| Compound | Space group | System | Theory | Remark | Result |
|---|---|---|---|---|---|
| LaCoZn | C2/m, no. 12 | (101) face | ML-DFT (r2SCAN) | - | surface energy σ 0.94 J/m2 |
| Pmc2_1 InGaN2 (010) [wurtzite (10-10)]/P6_3/mmc InGaO3 (0001) interface | - | - | ML-r2SCAN+rVV10 | this method failed a lab check | work of separation per unit area 1.80 J/m2 |
| Nb(110) on Y2Si2O7(110) (thortveitite structure) | - | - | ML-r2SCAN+rVV10 with HSE06 band edges | - | n-type Schottky barrier 1.79 eV |
| P6_3/mmc TaS2 (0001) contact to Fm-3m ZrO2 (111) | - | - | ML-r2SCAN+rVV10 with HSE06 band edges | this method failed a lab check | n-type Schottky barrier 3.43 eV |